* Sc5PTe4 (I4/mmm): ML-r2SCAN+rVV10 smallest principal Drude plasma energy ħω_p 1.30 eV
* Hf18Cr5N24 (P-1): ML-r²SCAN smallest principal Drude plasma energy ħω_p 1.79 eV
* CuAu5Zn6 (Immm): ML-r²SCAN smallest principal Drude plasma energy ħω_p 8.32 eV
* LaHfSb (P4/nmm): ML-r2SCAN+rVV10 smallest principal Drude plasma energy ħω_p 1.79 eV
* Mg9Zr6Ni20As6P4 (R-3m): ML-r²SCAN smallest principal Drude plasma energy ħω_p 1.55 eV
* Sr4Ti3Ni2Ge8Pd3 (P-62m): ML-r²SCAN smallest principal Drude plasma energy ħω_p 1.05 eV
* Al8Cr6Fe2NiGe2 (Pnma): ML-r²SCAN smallest principal Drude plasma energy ħω_p 1.19 eV
* Ca2Mg5AlTePd2 (Pmm2): ML-r²SCAN smallest principal Drude plasma energy ħω_p 2.48 eV